Predictions of a model fitted to DFT (not simulated directly):

formula	space group	method	result
Ir2Si on ZnSe(110)	-	ML-r2SCAN	interface energy per unit area 1.39 J/m2
AlIr5Sn2	I4/mmm	ML-r2SCAN	estimated electronic band gap 0.00 eV